Estimated by a model fitted to DFT

At the ML-predicted HSE level, Na_i-Cl_C in beta-SiC shows an E_bind ((Cl_C–Na_i)^{0} from Cl_C^{+} + Na_i^{+} + 2 e⁻, isolated defects minus complex) of 0.36 eV.